ML-HSE06 hybrid DFT gives calcium iodide (CaI$_{2}$) (space group P4$_{2}$/mnm) a predicted band gap of 4.55 eV.